Estimates, from a fitted model

# ML-estimated formation enthalpy [eV/atom]; ML-estimated Debye temperature θ_D [K]; ML-estimated shear modulus G [GPa]; ML-estimated polycrystalline Young's modulus [GPa]; ML-estimated bulk modulus [GPa]
Ca1 Zn1 = -0.24 263 17.6 43.2 34.1
Sr₀.₀₃Si₀.₉₇ = -0.04 550 52 125 87
TiN₀.₀₄₈C₀.₉₁₂ = -0.99 935 197 469 244
B5 Cl21 Sm2 = -1.58 176 6.0 15.6 13.0